Learned estimates of DFT results (not simulated directly):

[ML-r²SCAN+rVV10 with HSE06 band edges] Nb(110)–1L-TiS3 interface (remark: this method failed a lab check): barrier height Φ_Bn = -0.07 eV
[ML-r²SCAN+rVV10 with HSE06 band edges] Ti3C2Cl2–1L-MoSe2 interface (remark: this method failed a lab check): barrier height Φ_Bn = 0.82 eV
[ML-r²SCAN+rVV10 with HSE06 band edges] monolayer InSe on TaSe2 (remark: this method failed a lab check): barrier height Φ_Bn = 1.41 eV
[ML-r²SCAN+rVV10 with HSE06 band edges] VN(100)–1L-antimonene interface (remark: this method failed a lab check): barrier height Φ_Bn = 0.44 eV
[ML-r²SCAN+rVV10 with HSE06 band edges] V(110)–1L-GeSe interface (remark: this method failed a lab check): barrier height Φ_Bn = 1.02 eV
[ML-r²SCAN+rVV10 with HSE06 band edges] MoSi2(110)–1L-SnSe2 interface (remark: this method failed a lab check): barrier height Φ_Bn = 0.10 eV
[ML-r²SCAN+rVV10 with HSE06 band edges] monolayer BiOCl on ZrSiS (remark: this method failed a lab check): barrier height Φ_Bn = 0.16 eV
[ML-r²SCAN+rVV10 with HSE06 band edges] Sn(100)–1L-MoSi2N4 interface (remark: this method failed a lab check): barrier height Φ_Bn = 0.44 eV
[ML-r²SCAN+rVV10 with HSE06 band edges] Ta2Se–1L-WSi2N4 interface (remark: this method failed a lab check): barrier height Φ_Bn = 0.84 eV
[ML-r²SCAN+rVV10 with HSE06 band edges] Nb2CS2–1L-ZrNCl interface (remark: this method failed a lab check): barrier height Φ_Bn = 1.11 eV
[ML-r²SCAN+rVV10 with HSE06 band edges] Ru(10-11)–1L-PdSe2 interface (remark: this method failed a lab check): barrier height Φ_Bn = 1.14 eV
[ML-r²SCAN+rVV10 with HSE06 band edges] TiN(100)–1L-WSSe (S side down) interface (remark: this method failed a lab check): barrier height Φ_Bn = 0.13 eV
[ML-r²SCAN+rVV10 with HSE06 band edges] monolayer WS2 on TiSe2 (remark: this method failed a lab check): barrier height Φ_Bn = 1.60 eV
[ML-r²SCAN+rVV10 with HSE06 band edges] HfSiS–1L-PdS2 interface (remark: this method failed a lab check): barrier height Φ_Bn = 0.76 eV
[ML-r²SCAN+rVV10 with HSE06 band edges] Ir(110)–1L-MoSSe (Se side down) interface (remark: this method failed a lab check): barrier height Φ_Bn = 0.99 eV
[ML-r²SCAN+rVV10 with HSE06 band edges] monolayer HfS2 on Ir(110) (remark: this method failed a lab check): barrier height Φ_Bn = 0.60 eV